Estimated by a model fitted to DFT

Calculations on the cubic TiW(110) [bcc (110)]/tetragonal Ba2PbO4(110) interface with estimated r2SCAN+rVV10 (remark: this method failed a lab check: work of separation) yield a separation work of 3.72 J/m^2. Calculations on the cubic Pd13Te3(100)/anti-Ruddlesden-Popper Ca4P2O(001) interface with estimated r2SCAN+rVV10 (remark: this method failed a lab check: work of separation) yield a separation work of 1.99 J/m^2.